Estimated by a model fitted to DFT

Compound  Method  Remark  Work of separation [J/m²]
trigonal Ti₂O(101̄0) on top of cubic Au(100)  ML-estimated r²SCAN+rVV10  -  4.2
Pmc21 AlGaN2(100) [wurtzite (11-20)] on Pnma YScO3(110)  ML-estimated r²SCAN+rVV10  -  2.72
monoclinic LaNbO₄(010) on top of orthorhombic ZrGeTe₄(010)  ML-estimated r²SCAN+rVV10  -  0.29
hexagonal CdSe(101̄0) on top of tetragonal CaGeN₂(100)  ML-estimated r²SCAN+rVV10  -  1.13
Zr(0001)–B-terminated aluminium diboride-structured HfB₂(0001) interface  ML-estimated r²SCAN+rVV10  this method has passed no lab check, and failed one on pairs that react  7.8
tetragonal Hf₅Te₄(110) on top of monoclinic BiO₂(100)  ML-estimated r²SCAN+rVV10  this method failed a lab check: work of separation  1.5
tetragonal Zr₂Si(001) on top of orthorhombic KAs(001)  ML-estimated r²SCAN+rVV10  this method failed a lab check: work of separation  2.16
tetragonal Ti₂N(111) on top of cubic Pd(110)  ML-estimated r²SCAN+rVV10  -  4.87
orthorhombic PtGe(001) on top of cubic HgF₂(100)  ML-estimated r²SCAN+rVV10  this method failed a lab check: work of separation  1.77
trigonal PdTe₂(0001) on top of orthorhombic Ba₃P₄(010)  ML-estimated r²SCAN+rVV10  this method failed a lab check: work of separation  0.71
tetragonal Ba₂Nb₅O₉(001) on top of tetragonal Zr₃Te(100)  ML-estimated r²SCAN+rVV10  -  2.2
P-3m1 Ti2O(10-10) on Pm-3m MgPd(110)  ML-estimated r²SCAN+rVV10  -  3.14